1. In0.0625Al0.5625Ga0.375N/Al0.3125Ga0.6875N on AlN(0001): ML-HSE06 + spin-orbit coupling (remark: this method failed a lab check) CBM of the second layer relative to the first layer -0.05 eV
2. LiZn2AlS4 [I-4]: ML-DFT (r2SCAN) electronic dielectric permittivity εel (r2SCAN meta-GGA) 4.72
3. titanium dioxide (110) (P4₂/mnm) on top of cubic lead titanate (100): ML-r²SCAN+rVV10 with HSE06 band edges VBM of the film relative to the substrate -0.72 eV
4. ZnSiB₂O₆ [R3̄], (101̄4) slab: ML-DFT (r2SCAN) ionization potential (IP) 7.59 eV
5. amorphous Zr55Ni41W4 oxide: ML-DFT (r2SCAN) (remark: a learned potential made the glass) static k value 20.1
6. La0.5Bi0.5Al0.75Sc0.25O3/CaSnO3 on La0.5Bi0.5Al0.75Sc0.25O3(001): an ML model of a dielectric-dependent hybrid + spin-orbit coupling (remark: this method failed a lab check) VBM of the first layer relative to the second layer 1.23 eV
7. a-Al₂O₃-In₂O₃-GeO₂-SnO₂ (27.5 mol% GeO₂, 27.5 mol% SnO₂ and 15.2 mol% In₂O₃, balance Al₂O₃): ML-DFT (r2SCAN) (remark: a learned potential made the glass) static k value 11.3
8. BaPdF4 [Imm2]: ML-DFT (r2SCAN) valence-band hole effective mass 7.3 m_e
9. HfZrI8 [C2], (001) surface: ML-DFT (r2SCAN) ionization potential (IP) 6.59 eV
10. Tl₂Ti₄Ca₃O₁₂ [P1̄]: ML-DFT (r2SCAN) (remark: without LO-TO splitting) highest optical phonon frequency at Γ 838 1/cm
11. I-42d CuGaSe2(101) on Pca21 HfO2(110): ML-r²SCAN+rVV10 (remark: this method failed a lab check) work of separation 0.97 J m-2
12. Al₄Ga₃ [Immm]: ML-DFT (r2SCAN) formation energy from the elements 0.11 eV atom⁻¹
13. AgCa₂F₆ [P4₂/mnm]: ML-DFT (r2SCAN) electronic dielectric permittivity εel (r2SCAN meta-GGA) 2.45
14. Zn₃Mo [I4/mmm]: ML-PBEsol + spin-orbit coupling intrinsic resistivity at 300 K 15.5 micro-ohm cm
15. AuIr₂Mg₃Y₃ [P6̄2m]: ML-DFT (r2SCAN) formation energy from the elements -0.72 eV atom⁻¹
16. a-Hf₀.₇₇La₀.₂₃O₁.₀₂N₀.₅₈: ML-DFT (r2SCAN) (remark: a learned potential made the glass) static k value 23.9
17. Rh₁₃Mn₃Sc₅Y₈Dy₃ [F4̄3m]: ML-DFT (r2SCAN) intrinsic resistivity at 300 K 52 micro-ohm cm
18. amorphous B47Si27Al19Zr7 oxide: ML-r²SCAN+rVV10 (remark: a learned potential made the glass) ΔEf -2.84 eV atom⁻¹
19. gallium antimonate [Pnc2]: ML-r²SCAN+rVV10 valence-band hole effective mass 2.94 m_e
20. Si₂₇.₈Mg₁₁.₄O₄₈.₇N₁₂.₂ glass: an ML model of a learned potential density 2.60 g/cm³
21. Hf₅Si₃ contact on silicon(110), with segregated Pt: ML-r²SCAN with HSE06 band edges (remark: this method failed a lab check) n-type SBH 0.55 eV
22. InMg₂CuS₄ [I4̄2m], F_{S} defect: ML-hybrid DFT (HSE06) (remark: further charges may be stable) (0/-1) thermodynamic transition level above the valence band edge 1.83 eV
23. In0.3125Ga0.6875As0.3125Sb0.6875/Al0.25Ga0.75Sb on InP(001): ML-HSE06 + spin-orbit coupling (remark: this method failed a lab check) VBM of the first layer relative to the second layer -0.03 eV
24. amorphous B₀.₆Tm₀.₄O₁.₅ on top of gallium nitride: ML-r²SCAN with hybrid band edges (remark: a learned potential made the glass; this method failed a lab check; 4f levels left out) CBM of the insulator relative to the semiconductor 3.15 eV